ML-r2SCAN+rVV10 with HSE06 band edges gives orthorhombic Ca3VN3(100) deposited on trigonal CaMg2Bi2(10-11) a valence-band offset (film minus the substrate) of -1.2 eV. ML-r2SCAN+rVV10 with HSE06 band edges gives cubic Cu3TaSe4(100) deposited on cubic MgS(100) a valence-band offset (film minus the substrate) of 0.6 eV. ML-r2SCAN+rVV10 with HSE06 band edges gives Immm Rb2PtS2(011) on P-3m1 PtS2(0001) a valence-band offset (film minus the substrate) of 0.3 eV. ML-r2SCAN+rVV10 with HSE06 band edges gives orthorhombic Au2O3(010) deposited on rhombohedral RbTbSe2(10-14) (remark: 4f levels left out) a valence-band offset (film minus the substrate) of -0.8 eV. ML-r2SCAN+rVV10 with HSE06 band edges gives SnSe(100) (Pnma) deposited on tetragonal Pb2ZrTiO6(100) [perovskite (110)] a valence-band offset (film minus the substrate) of 2.1 eV. ML-r2SCAN+rVV10 with HSE06 band edges gives Cmcm MgTi2O5(001) on Cm ScAl3N4(010) [wurtzite (11-20)] a valence-band offset (film minus the substrate) of -1.6 eV. ML-r2SCAN+rVV10 with HSE06 band edges predicts that orthorhombic GeAsSe(001) deposited on monoclinic ZnAs2(100) has a valence-band offset (film minus the substrate) of -1.5 eV. ML-r2SCAN+rVV10 with HSE06 band edges gives orthorhombic SrCaSn(100) deposited on tetragonal SrMoO4(001) a valence-band offset (film minus the substrate) of 4.9 eV. ML-r2SCAN+rVV10 with HSE06 band edges gives rhombohedral NaHoS2(10-14) deposited on orthorhombic BaTiO3(010) (remark: 4f levels left out) a valence-band offset (film minus the substrate) of 2.1 eV. ML-r2SCAN+rVV10 with HSE06 band edges gives I-4 BAsO4(100) on Pnma LaScO3(100) a valence-band offset (film minus the substrate) of -1.8 eV. ML-r2SCAN+rVV10 with HSE06 band edges predicts that tetragonal LaOF(100) deposited on chalcopyrite MgGeP2(110) has a valence-band offset (film minus the substrate) of -2.8 eV. ML-r2SCAN+rVV10 with HSE06 band edges gives cubic CaS(100) deposited on Al2SbP(001) (P-4m2) [zincblende (100)] a valence-band offset (film minus the substrate) of -2.1 eV. ML-r2SCAN+rVV10 with HSE06 band edges gives cubic BaSe(100) deposited on InSe(0001) (P6_3/mmc) a valence-band offset (film minus the substrate) of 0.7 eV. ML-r2SCAN+rVV10 with HSE06 band edges predicts that orthorhombic AlO2H(100) deposited on tetragonal HfO2(100) has a valence-band offset (film minus the substrate) of -0.8 eV. ML-r2SCAN+rVV10 with HSE06 band edges predicts that Cmcm La3TaO7(100) on Fddd RuAl2(111) has a valence-band offset (film minus the substrate) of -4.0 eV. ML-r2SCAN+rVV10 with HSE06 band edges gives I41/a CaMoO4(001) on P42/mnm GeO2(100) a valence-band offset (film minus the substrate) of 0.0 eV. ML-r2SCAN+rVV10 with HSE06 band edges predicts that P4/mmm K2PtCl4(001) on Pnma K2SO4(010) has a valence-band offset (film minus the substrate) of 2.0 eV. ML-r2SCAN+rVV10 with HSE06 band edges predicts that cubic NaBr(100) deposited on rhombohedral PrAlO3(11-20), coincidence cell 2 (remark: 4f levels left out) has a valence-band offset (film minus the substrate) of 0.4 eV. ML-r2SCAN+rVV10 with HSE06 band edges predicts that c-BN(100) deposited on cubic BeSe(100), coincidence cell 2 has a valence-band offset (film minus the substrate) of -1.1 eV. ML-r2SCAN+rVV10 with HSE06 band edges gives cubic SnF3(110) deposited on cubic PbS(100) a valence-band offset (film minus the substrate) of -3.0 eV. ML-r2SCAN+rVV10 with HSE06 band edges predicts that monoclinic SrSiO3(11-1) deposited on trigonal Ac2O3(0001) has a valence-band offset (film minus the substrate) of -1.8 eV. ML-r2SCAN+rVV10 with HSE06 band edges gives P63/mmc MoSe2(0001) on P63/mmc MgMoN2(10-14), fit 2 a valence-band offset (film minus the substrate) of -0.9 eV. ML-r2SCAN+rVV10 with HSE06 band edges gives tetragonal Bi2O2Se(103) deposited on mullite-type Bi2Al4O9(100) a valence-band offset (film minus the substrate) of 1.1 eV. ML-r2SCAN+rVV10 with HSE06 band edges predicts that tetragonal Ba2ZrO4(001) deposited on trigonal La2O3(0001), coincidence cell 3 has a valence-band offset (film minus the substrate) of 0.2 eV.